Surrogate-model predictions for materials that may not exist (not calculations).

When Cu3Au(111) on MgSiN2(010) (β-NaFeO2 structure) is calculated with ML-r²SCAN+rVV10, the interfacial separation is 1.94 Å.